LaYW2N6 in Pc by ML-r²SCAN -> clamped-ion permittivity ε<sub>∞</sub> computed with the r2SCAN functional 10.8
HfSiO<sub>4</sub> covered by crystalline V<sub>3</sub>HfC<sub>4</sub>, interfacial oxygen 4.5 nm⁻² by ML-r²SCAN (remark: a learned potential made the glass) -> work of separation W<sub>sep</sub> without relaxation 1.97 J m-2
amorphous SiO2/HfO2 with an oxide layer of 50% Ce and 50% Te by ML-r²SCAN (remark: a learned potential made the glass; this method failed a lab check; the HfO2 is largely crystalline) -> Vth change -0.630 V
CuScO in I-42d, tetragonal by ML-r²SCAN -> Drude plasma frequency calculated with r2SCAN 2.44 eV